Rough figures, taken from calculations and perturbed at random.

Evaluating the migration barrier (in all three dimensions) for diffusion of the Co_Nb-V_Nb complex in bcc Nb (Im-3m) with approximate DFT-r2SCAN gives about 1.6 eV.
Note that the approximate r2SCAN+rVV10 work of separation for P2₁/m Pt₆Si₅(001) with an I4/mmm Pt₂Si(101) overlayer is about 2.76 J/m².
According to approximate r2SCAN with HSE06 band edges, the electron barrier for PtGe2 on GaAs(110) (remark: this method failed a lab check: a barrier's change between two contacts on one III–V crystal; this method failed a lab check: a barrier's change between two nitrides or other such compounds on Si or Ge) equals about 0.62 eV.
The segregation energy per defect for a Σ11(113) grain boundary in Cu with S for its roomy atom, in a 4-fold cell, according to approximate DFT-r2SCAN, is -0.2 eV.
In approximate DFT-HSE06, the transition level above valence band (-2/-3) associated with a complex of a substitutional titanium impurity at the zirconium site and an oxygen interstitial in m-ZrO₂ (remark: the host may rearrange around Ti_Zr–O_i(-3)) is about 3.5 eV.
The approximate r2SCAN+rVV10 with HSE06 band edges prediction for the hole barrier from the lower sheet into the upper of a vertical MoSeTe/WSe₂ heterostructure of monolayers (remark: this method failed a lab check: barrier for holes) is about -0.5 eV.
Entry for a complex of a substitutional arsenic impurity at the silicon site and the silicon vacancy in zinc-blende Si₀.₅Ge₀.₅ (F-43m, ordered alloy structure) (remark: As_Si–v_Si(-3) can rearrange into a lower defect): approximate DFT-HSE06 binding energy (positive if they attract) (Fermi level at the conduction band's bottom) = about 1.38 eV.
Using approximate DFT-HSE06, we find that the transition level above valence band (0/-1) for a complex of a substitutional beryllium impurity at the silicon site and a substitutional phosphorus impurity at the carbon site in 4H-SiC is 0.6 eV.
In approximate DFT-HSE06, the segregation energy (from the interior of Si0.75Ge0.25) associated with the Si₀.₇₅Ge₀.₂₅/Si(001) heterojunction with Zn on an interfacial Ge or Si site (sheet concentration of 1.69×10¹⁴ atoms/cm²) (remark: the alloy is an ordered stand-in) is 0.04 eV.
Approximate HSE06 + SOC puts the hole barrier from the first layer into the second for AlAs/In₀.₅Al₀.₅As₀.₂₅P₀.₇₅ on GaAs(001) at -0.12 eV.
The top of the highest hop in which the guest moves that approximate DFT-r2SCAN assigns to Ga migration by the vacancy mechanism in Sc2O3 (Ia-3, bixbyite, on Sc's site, paired with a vacancy of Sc, charge -3) is about 1.4 eV.
Our approximate DFT-r2SCAN estimate of the segregation energy (from the interior of Si0.25Ge0.75) for interstitial oxygen at the interface of germanium grown on (001)-oriented Si₀.₂₅Ge₀.₇₅ (sheet concentration of 1.59×10¹⁴ atoms/cm²) (remark: the alloy is an ordered stand-in) is about 0.07 eV.
For crystalline Sc₃Hf on an amorphous HfO₂ substrate, with 2 O/nm² at the interface (remark: a learned potential made the glass), the unrelaxed work of separation at the approximate DFT-r2SCAN level of theory is about 4.2 J/m².
For Ga- or In-site Cd at the In₀.₅Ga₀.₅P-on-GaAs(001) interface (sheet concentration of 1.56×10¹⁴ atoms/cm²), the energy relative to the main interface site (in place of Ga, in the interior of GaAs) at the approximate DFT-HSE06 level of theory is about 0.07 eV.
